Surrogate-model predictions

crystal; theory; remark; ideal work of separation (W_sep) [J/m²]
Pm-3m YPt3(111) on P-6m2 ZrTe(10-11); ML-predicted r²SCAN+rVV10; -; 3.23
cubic boron phosphide (111)A with a Fe2P-type palladium silicide (0001) overlayer; ML-predicted r²SCAN+rVV10; this method failed a lab check: work of separation; 2.55